Estimated by a model fitted to DFT

| Crystal | Method | Remark | Result |
|---|---|---|---|
| InSb(100)/hexagonal CdS(10-10) interface | ML-predicted r²SCAN+rVV10 | - | work of interfacial separation 0.64 J/m^2 |
| AlInAs₂(100) [zincblende (110)]/Ba₂ZrO₄(001) interface | ML-predicted r²SCAN+rVV10 | - | work of interfacial separation 0.59 J/m^2 |
| ScPt(110)/RuTe₂(100) interface | ML-predicted r²SCAN+rVV10 | this method failed a lab check: work of separation | work of interfacial separation 1.78 J/m^2 |
| Cu₁₅Si₄(110)/Ru(10-11) interface | ML-predicted r²SCAN+rVV10 | - | work of interfacial separation 4.62 J/m^2 |
| LaOBr(001)/AgMg(110) interface | ML-predicted r²SCAN+rVV10 | this method failed a lab check: a work of adhesion's change between two substrates | work of separation (WoS) 0.24 J/m^2 |
| I41/amd TiO2(112) on Pnma Na2S5(011) | ML-predicted r²SCAN+rVV10 | - | work of interfacial separation 0.35 J/m^2 |
| Pt₂B(10-10)/TbPO₄(110) interface | ML-predicted r²SCAN+rVV10 | this method failed a lab check: work of separation | work of interfacial separation 1.11 J/m^2 |
| Mo₂GaC(0001)/MgCl₂(0001) interface | ML-predicted r²SCAN+rVV10 | this method failed a lab check: work of separation | work of interfacial separation 0.37 J/m^2 |
| Cu(100)/Bi₄Si₃O₁₂(110) interface | ML-predicted r²SCAN+rVV10 | this method failed a lab check: work of separation | work of interfacial separation 0.91 J/m^2 |
| ThTe(110)/Ru₂Si(010) interface | ML-predicted r²SCAN+rVV10 | - | work of interfacial separation 2.88 J/m^2 |
| LaSn₃(100)/TiP₂S₆(110) interface | ML-predicted r²SCAN+rVV10 | this method failed a lab check: work of separation | work of interfacial separation 1.22 J/m^2 |
| Pt(110)/Ag₂BaGeS₄(100) interface | ML-predicted r²SCAN+rVV10 | this method failed a lab check: work of separation | work of interfacial separation 1.67 J/m^2 |
| PrB₆(111)/TaO₂(100) interface | ML-predicted r²SCAN+rVV10 | - | work of interfacial separation 1.6 J/m^2 |
| YB₄(100)/CoGe(001) interface | ML-predicted r²SCAN+rVV10 | - | work of interfacial separation 2.93 J/m^2 |
| GdNbO₄(110)/Ca₃PN(110) interface | ML-predicted r²SCAN+rVV10 | - | work of interfacial separation 1.59 J/m^2 |
| TaAs₂(10-1)/hexagonal La(0001) interface | ML-predicted r²SCAN+rVV10 | - | work of interfacial separation 2.66 J/m^2 |
| P6/mmm TaB2(0001) on Fd-3m Si(100) | ML-predicted r²SCAN+rVV10 | this method failed a lab check: work of separation | work of interfacial separation 3.92 J/m^2 |
| LaCuO₃(11-20)/bcc W(110) interface | ML-predicted r²SCAN+rVV10 | - | work of interfacial separation 4.83 J/m^2 |
| ScSi(001)/HoRh(110) interface | ML-predicted r²SCAN+rVV10 | - | work of interfacial separation 2.56 J/m^2 |
| ZnV₂O₆(10-1)/NdPdBi(110) interface | ML-predicted r²SCAN+rVV10 | - | work of interfacial separation 1.52 J/m^2 |
| Ti₂O(01-11)/Sb₂Te₃(0001) interface | ML-predicted r²SCAN+rVV10 | this method failed a lab check: work of separation | work of interfacial separation 1.69 J/m^2 |
| LiGaO₂(010)/Zr(0001) interface | ML-predicted r²SCAN+rVV10 | this method failed a lab check: a work of adhesion's change between two substrates | work of separation (WoS) 3.38 J/m^2 |
| Zr₃AlN(001)/Pd₄Se(100) interface | ML-predicted r²SCAN+rVV10 | - | work of interfacial separation 4.72 J/m^2 |
| ScS(100)/GaAs(110) interface | ML-predicted r²SCAN+rVV10 | this method failed a lab check: work of separation | work of interfacial separation 0.71 J/m^2 |